Surrogate-model predictions

ML-predicted r2SCAN+rVV10 predicts that a cubic TmAu(110)/rhombohedral bismuth(01-12) junction has a work of separation of 1.65 J m⁻². ML-predicted r2SCAN+rVV10 gives P-3m1 AgScSe2(10-12) on Cmcm TlI(010) a work of separation of 0.42 J m⁻². ML-predicted r2SCAN+rVV10 predicts that P42/mnm MoO2(100) on Fm-3m NaCl(100) (remark: this method failed a lab check: work of separation) has a work of separation of 0.25 J m⁻². ML-predicted r2SCAN+rVV10 predicts that a hexagonal magnesium telluride (10-10)/hexagonal SrAgP(10-12) junction has a work of separation of 0.84 J m⁻². ML-predicted r2SCAN+rVV10 gives a hexagonal magnesium(0001)/rhombohedral indium borate (10-11) junction (remark: this method failed a lab check: work of separation) a work of separation of 2 J m⁻². ML-predicted r2SCAN+rVV10 predicts that an orthorhombic gallium(001)/cubic TiIr3(100) junction has a work of separation of 4.39 J m⁻². ML-predicted r2SCAN+rVV10 gives a hexagonal niobium nitride (10-10)/orthorhombic copper germanium telluride (010) junction a work of separation of 0.54 J m⁻². ML-predicted r2SCAN+rVV10 gives a tetragonal tungsten disilicide (001)/tetragonal TaNi2(112) junction a work of separation of 5.21 J m⁻². ML-predicted r2SCAN+rVV10 gives an orthorhombic tantalum monoboride (010)/orthorhombic barium zinc oxysulfide (110) junction (remark: this method failed a lab check: work of separation) a work of separation of 3.2 J m⁻². ML-predicted r2SCAN+rVV10 gives CuAu(101) on PbF2(110) (fluorite structure) (remark: this method failed a lab check: a work of adhesion's change between two substrates) a work of separation of 0.49 J m⁻². ML-predicted r2SCAN+rVV10 predicts that a tetragonal HgCdTe2(001) [zincblende (100)]/cubic ruthenium monosilicide (100) junction has a work of separation of 1.22 J m⁻². ML-predicted r2SCAN+rVV10 predicts that P63/mmc NiAs(10-10) on P42/mnm V8N(110) has a work of separation of 4.03 J m⁻². ML-predicted r2SCAN+rVV10 predicts that a cubic FeNi3(111)/cubic lithium(110) junction has a work of separation of 2.27 J m⁻². ML-predicted r2SCAN+rVV10 gives a hexagonal yttrium disilicide (11-20)/cubic PtAl(100) junction a work of separation of 2.07 J m⁻². ML-predicted r2SCAN+rVV10 gives Cmc21 MoP2(021) on Fddd TiSi2(111) a work of separation of 2.39 J m⁻². ML-predicted r2SCAN+rVV10 predicts that a trigonal lanthanum oxide (0001)/tetragonal calcium peroxide (001) junction has a work of separation of 0.73 J m⁻². ML-predicted r2SCAN+rVV10 predicts that P6/mmm AlB2(0001) on Fm-3m Li2Te(111) (remark: this method failed a lab check: work of separation) has a work of separation of 0.51 J m⁻². ML-predicted r2SCAN+rVV10 predicts that P63/mmc PtSb(10-10) on F-43m ZnSe(110) (remark: this method failed a lab check: work of separation) has a work of separation of 0.6 J m⁻². ML-predicted r2SCAN+rVV10 predicts that a hexagonal Ru7B3(0001)/trigonal titanium ditelluride (0001) junction has a work of separation of 2.34 J m⁻². ML-predicted r2SCAN+rVV10 predicts that Fm-3m Co2MnSi(111) on P63/mmc Ti2GaC(0001) has a work of separation of 4.71 J m⁻². ML-predicted r2SCAN+rVV10 predicts that a rhombohedral thallium bismuth sulfide (10-14)/tetragonal tin monoxide (001) junction has a work of separation of 0.36 J m⁻². ML-predicted r2SCAN+rVV10 gives a cubic TbHg(111)/cubic boron nitride (111)A junction (remark: this method failed a lab check: work of separation) a work of separation of 3.42 J m⁻². ML-predicted r2SCAN+rVV10 predicts that the iridium(111)/rutile-type zinc fluoride (100) interface (remark: this method has passed no lab check, and failed one on pairs that react) has a work of separation of 0.51 J m⁻². ML-predicted r2SCAN+rVV10 gives C2/c Cu6Sn5(001) on P63/mmc C(0001) a work of separation of 0.37 J m⁻².